Estimated by a model fitted to DFT

ML-estimated r²SCAN+rVV10 gives rock-salt ThSe(100) on zinc-blende AlSb(100) (remark: this method failed a lab check: work of separation) a work per unit area to separate the interface into two free surfaces of 1.27 J/m2.